Estimates from a network trained on simulations for real and hypothetical materials (not calculations)

Calculations on Bi₇Cu₁₁Sn₅Se₂₃ (Pm, No. 6) with ML-r2SCAN yield an energy of formation of -0.32 eV per atom.

Calculations on MnAgBi₂NiSb₃O₁₃ (P1, No. 1) with ML-r2SCAN yield a shear modulus of 54 GPa.

Calculations on the (010) surface plane of Nd₂Mn(SO₄)₂(SeO₃)₂ (Cm, No. 8) (from the bulk band edges) with ML-r2SCAN (remark: 4f levels left out) yield an ionization potential of 6.40 eV.

Calculations on NaBa₄Sc₂Al₈O₁₈Cl₃ (P4₂nm, No. 102) with ML-r2SCAN yield a static permittivity of 10.7.

With ML-r2SCAN+rVV10, we obtain for amorphous Si₁₅.₃Zr₁₄.₉K₆.₂O₆₃.₆ (remark: a learned potential made the glass) a Young's modulus of 70 GPa.

Calculations on Na6P2W2Se7S5 (P21) with ML-r2SCAN yield a predicted band gap of 1.63 eV.

Calculations on a Nb_{Hf} center in Bi₆HfO₈(PO₄)₂ (C2, No. 5) with ML-DD-RSH-CAM (remark: further charges may be stable) yield a transition level above valence band (+1/0) of 3.68 eV.

Calculations on a solid solution of calcium in copper at a temperature of 800 K with ML-r2SCAN yield a free energy of segregation to grain boundaries of -1.33 eV.